## CsTiS₂ [P-3m1]
ML-DFT-r2SCAN results
imaginary part of the dielectric function at 633 nm: 0.9

## ScSrAl4Ge2 [R-3m]
ML-DFT-r2SCAN results
imaginary part of the dielectric function at 633 nm: 24.2

## AlCuNi₈Sn₂ [Pmmm]
ML-DFT-r2SCAN results
imaginary part of the dielectric function at 633 nm: 17.3

## Ba₂Li₄Al₆Cu₂Ni [P4mm]
ML-DFT-r2SCAN results
imaginary part of the dielectric function at 633 nm: 13.2

## Sr₃YPt₈ [R3m]
ML-DFT-r2SCAN results
imaginary part of the dielectric function at 633 nm: 23.2

## Sc₃Zn₄Si₂ [C2/m]
ML-DFT-r2SCAN results
imaginary part of the dielectric function at 633 nm: 19.2

## Fe₃CuB₃Pt₈Rh [P4/mmm]
ML-DFT-r2SCAN results
imaginary part of the dielectric function at 633 nm: 26.6

## La6Ag2Pd [P-3m1]
ML-DFT-r2SCAN results
imaginary part of the dielectric function at 633 nm: 18.3

## Ba₁₉Mg₆Zn₈In₄Pd₆ [P-31m]
ML-DFT-r2SCAN results
imaginary part of the dielectric function at 633 nm: 12.6

## VIr₂Pt [Ama2]
ML-DFT-r2SCAN results
imaginary part of the dielectric function at 633 nm: 48.9

## Ta₅Rh₄Ag [P4/mmm]
ML-DFT-r2SCAN results
imaginary part of the dielectric function at 633 nm: 24.1

## Ti₂Ni₂Pt₂ZnRh [P-4m2]
ML-DFT-r2SCAN results
imaginary part of the dielectric function at 633 nm: 25.9